tetragonal AsCu16Fe4Mn8Si3 (103) (I41/amd) by ML-DFT-r2SCAN → work function φ 4.33 eV
a-Hf-Ge-O (cation ratio Hf:Ge = 88:12) by ML-DFT-r2SCAN (remark: a learned potential made the glass) → static relative permittivity 17.6
SrIn2As2 (R-3m), (10-14) surface, from the bulk band edges by ML-r2SCAN+rVV10 → IP 3.23 eV
tetragonal B2CrV2 (P4/mbm) by ML-DFT-PBEsol → ρ(300 K) 20.2 μΩ cm
rhombohedral Cl6CsK2Sc (R3) by ML-r2SCAN+rVV10 → electron effective mass 24.5 m_e
tetragonal AlIr2Mn (P4/mmm) by ML-DFT-r2SCAN → ω_p 3.90 eV
orthorhombic zinc silicate (Zn2SiO4) (Fddd) by ML-DFT-HSE06 → predicted VBM–CBM gap 4.51 eV
orthorhombic molybdenum trioxide (MoO3) (Pbcn), v_O defect, growth conditions giving the lowest defect formation energy by ML-r2SCAN with HSE06 band edges (remark: further charges may be stable) → formation energy for E_F in the middle of the band gap -0.65 eV
tetragonal O6RhSbSn (P42nm) by ML-DFT-r2SCAN → high-frequency dielectric constant 5.42
orthorhombic CuGe2Sc (Cmcm) by ML-DFT-r2SCAN → predicted VBM–CBM gap 0.00 eV
tetragonal zirconium (Zr) (I41/amd), dilute Sb dopant by ML-DFT-r2SCAN → solution energy E_sol (elemental solute reference) -1.73 eV
rhombohedral BBe4P (R-3m) by ML-DFT-r2SCAN → formation energy -0.03 eV atom⁻¹
Ni12Zn6TaS12 (P21/m), (010) surface by ML-DFT-r2SCAN → meta-GGA (r2SCAN) adsorption energy for *H -0.43 eV
palladium(001) on BaO-terminated barium titanate (001) (cubic perovskite structure) by ML-r2SCAN+rVV10 with HSE06 band edges → n-type SBH 1.83 eV
orthorhombic AsGeSe (Pnna), neutral v_Se defect, Se-rich conditions by ML-r2SCAN+rVV10 → ΔE_f 1.76 eV
monoclinic AlIn3N4 (Cm), Fe_In defect by ML-DFT-HSE06 (remark: further charges may be stable) → donor level (1+/0) above E_v 0.18 eV
amorphous phosphorus lanthanum aluminum oxide (P0.6La0.32Al0.08O2.1) by ML-r2SCAN with HSE06's shift (remark: a learned potential made the glass; this method failed a lab check) → predicted Tauc gap 6.84 eV
amorphous niobium aluminum oxide (Nb0.54Al0.46O2.04) by ML-DFT-r2SCAN (remark: a learned potential made the glass) → static relative permittivity 14.9
hexagonal MgS2Sb2Se2 (10-10) (P63mc) by ML-r2SCAN+rVV10 → surface energy σ 0.46 J m⁻²
KSn4(PO4)3 (P-1) by ML-G0W0 with spin-orbit coupling → predicted VBM–CBM gap 5.20 eV
HgBe2Te3 (I-4m2) by ML-r2SCAN+rVV10 → m_h 0.44 m_e
HgMn(SeO4)2 (C2/m) by ML-r2SCAN+U and HSE06 → high-frequency dielectric constant 3.16
monoclinic FeNiSi2 (P21) by ML-r2SCAN, quasi-harmonic to first order → r²SCAN orientation-averaged coefficient of linear thermal expansion at 300 K 9.7 10⁻⁶/K
monoclinic Fe4Hf18In6Rh5Si2Zr2 (C2) by ML-DFT-r2SCAN → formation energy -0.48 eV atom⁻¹